# Machine-learning estimates for materials that may not exist

- monoclinic La6Pt2AsSe3 (space group C2/m, #12), (001) face: ML-r²SCAN+rVV10 surface energy σ 1.09 J/m²
- FeGaO3 (space group R3c), (0001) surface: ML-r²SCAN+U surface energy σ 1.43 J/m²
- NaIn5Ni3 (space group P-31m), (2-1-13) surface: ML-r2SCAN surface energy σ 0.77 J/m²
- BaGe2BiBr3 (space group P4/mmm), (001) surface: ML-r2SCAN surface energy σ 0.12 J/m²
- hexagonal PbSe (space group P6_3/mmc, #194), (20-23) face: ML-r²SCAN+rVV10 surface energy σ 0.41 J/m²
- rhombohedral Na6Li9Au25S20 (space group R-3m, #166), (01-18) face: ML-r2SCAN surface energy σ 0.41 J/m²
- orthorhombic BaLaO2Cl (space group Cmm2, #35), (001) face: ML-r²SCAN+rVV10 surface energy σ 0.56 J/m²
- monoclinic K3Cd2NbO6 (space group C2/m, #12), (110) face: ML-r2SCAN surface energy σ 0.63 J/m²
- monoclinic LaHf8Mg2N13 (space group C2/c, #15), (021) face: ML-r2SCAN surface energy σ 1.43 J/m²
- monoclinic InGeF3 (space group Cm, #8), (001) face: ML-r²SCAN+rVV10 surface energy σ 0.19 J/m²
- rhombohedral Na2Cd(CO3)2 (space group R-3, #148), (10-11) face: ML-r2SCAN surface energy σ 0.47 J/m²
- SrCaY2F10 (space group I4/mmm), (103) surface: ML-r²SCAN+rVV10 surface energy σ 0.76 J/m²